GdMn2Bi2 (P6/m)
functional: ML-r2SCAN
Debye temperature from the mean phonon frequency: 203 K

YVRh2Cu4 (Amm2, orthorhombic)
functional: ML-r2SCAN
highest plasma frequency ωp in any direction: 3.4 eV